Machine-learning estimates, not calculations

3C-SiC, single H atom replacing Si and one Ti atom in place of a host C atom on neighbouring sites; ML-predicted HSE06 (remark: shallow levels aren't counted); ε(+1/0) measured down from the conduction band edge: 1.21 eV
wurtzite BeO, P on Be's site next to Y on Be's site; surrogate HSE06 (remark: shallow levels aren't counted); depth of the +4/+2 level below the CBM: 7.04 eV
zinc-blende GaAs in F-43m, Li at an interstitial site and one Si atom in place of a host Ga atom on neighbouring sites; estimated HSE06 (remark: shallow levels aren't counted); transition level below conduction band (+2/0): 0.13 eV
baddeleyite-type HfO2, nearest-neighbor pair of Sn on the Hf site and N at an O site; ML-predicted HSE06 (remark: shallow levels aren't counted); ε(+4/+3) measured down from the conduction band edge: 4.61 eV
wurtzite GaN, 1NN complex of the Si_Ga substitutional defect with Na substituting for Ga; ML-HSE06 (remark: shallow levels aren't counted); depth of the 0/-1 level below the CBM: 2.4 eV
2H-WSe2 in P63/mmc, complex of a single Ca atom replacing W and Na substituting for W at nearest-neighbour separation; estimated HSE06 (remark: shallow levels aren't counted); depth of the -2/-3 level below the CBM: 0.17 eV
fluorite CaF2, 1NN complex of substitutional C on the F site with an interstitial Mn atom; surrogate HSE06 (remark: shallow levels aren't counted); energy of the +4/+3 transition below the conduction band bottom: 6.32 eV
HfSiO4 in I41/amd, one C atom in place of a host Hf atom and Ge substituting for Hf side by side; surrogate HSE06 (remark: shallow levels aren't counted); -2/-3 transition level relative to the CBM (downward): 1.98 eV